| compound | symmetry | system | theory | remark | result |
|---|---|---|---|---|---|
| Cu2CoLa6 | P-62m | - | ML-r²SCAN | - | absorption of a small sphere in water (400 to 700 nm) 16.5 μm²/μm³ |
| Li3O3Y | I4cm | - | ML-r²SCAN + spin-orbit coupling | - | conduction spin splitting 0.0 meV |
| AgCoLa2As2O2 | P-4m2 | neutral Ag vacancy, Ag-rich | ML-r²SCAN | - | change of net moment 0.01 μB |
| Pnma TiSi(001) on Imma Zn2SnO4(010) [spinel (110)] | - | - | ML-r²SCAN+rVV10 with HSE06 band edges | this method failed a lab check | hole barrier 2.79 eV |